Machine-learning estimates, not calculations

4H-SiC, Ta on the C sublattice in the first coordination shell of a single N interstitial
functional: surrogate HSE06
binding energy, neutral complex from neutral partners: 2.14 eV

polar orthorhombic HfO2, nearest-neighbour pair of N substituting for O and the Sc-on-Hf substitution
functional: ML-predicted HSE06
complex binding energy for total charge +3: 1.38 eV